Predictions of a model fitted to DFT (not simulated directly):

ML-DFT (r2SCAN) run on BaCu(SeO₄)₂ (#2), (103̄) surface finished: ionization energy = 7.29 eV
ML-r2SCAN+U run on CsGd₃FeO₈ (cesium gadolinium iron oxide) (#166), (0001) surface finished: ionization energy = 3.68 eV
ML-r2SCAN+rVV10 run on Rb2LaNpS4 (P2/m), (001) surface finished: ionization energy = 1.40 eV
ML-DFT (r2SCAN) run on Ca₃Ga₂N₄ (calcium gallium nitride) (#15), (100) surface finished: ionization energy = 2.41 eV
ML-r2SCAN+rVV10 run on AgAuSe (Fddd), (011) surface finished: ionization energy = 5.45 eV
ML-r2SCAN+rVV10 run on MgReCl₆ (magnesium rhenium chloride) (#148), (213̄0) surface finished: ionization energy = 6.96 eV
ML-r2SCAN+U+rVV10 run on Cu₇Nb₆O₁₉ (copper niobium oxide) (#2), (11̄2) surface finished: ionization energy = 5.78 eV
ML-r2SCAN+D4 run on VS2I2 (P-1), (001) surface finished: ionization energy = 5.75 eV
ML-DFT (r2SCAN) run on SrBe₄O₅ (strontium beryllium oxide) (#35), (110) surface finished: ionization energy = 5.27 eV
ML-r2SCAN+rVV10 run on Rb₄TeS₅ (#79), (110) surface finished: ionization energy = 3.82 eV
ML-r2SCAN+rVV10 run on AsOBr₂ (#5), (100) surface finished: ionization energy = 6.90 eV
ML-DFT (r2SCAN) run on calcium gallate (#4), (001) surface finished: ionization energy = 6.14 eV
ML-DFT (r2SCAN) run on Ca₂BeIn₂HfO₈ (#14), (101̄) surface finished: ionization energy = 5.67 eV
ML-DFT (r2SCAN) run on GeTeO₅ (#15), (101̄) surface finished: ionization energy = 8.11 eV
ML-DFT (r2SCAN) run on Mg₄SnTe₂O₁₂ (#148), (0001) surface finished: ionization energy = 7.32 eV
ML-DFT (r2SCAN) run on Li₂SnSe₂S (#36), (100) surface finished: ionization energy = 6.06 eV
ML-r2SCAN+rVV10 run on In₃AlN₄ (indium aluminum nitride) (#8), (010) surface finished: ionization energy = 5.40 eV
ML-r2SCAN+rVV10 run on BaTaNbO₆ (barium tantalum niobium oxide) (#26), (010) surface finished: ionization energy = 6.25 eV
ML-r2SCAN+rVV10 run on rubidium tetrathioarsenate (#217), (110) surface finished: ionization energy = 4.20 eV
ML-r2SCAN+rVV10 run on V3O6N (Cc), (010) surface finished: ionization energy = 7.14 eV
ML-DFT (r2SCAN) run on CsI (Fm-3m), (100) surface finished: ionization energy = 5.72 eV
ML-DFT (r2SCAN) run on lanthanum oxytelluride (#160), (0001) surface finished: ionization energy = 4.18 eV
ML-DFT (r2SCAN) run on Pb₂HfTiO₆ (lead hafnium titanium oxide) (#7), (010) surface finished: ionization energy = 6.03 eV
ML-DFT (r2SCAN) run on LiB₂TaN₄ (#31), (010) surface finished: ionization energy = 5.50 eV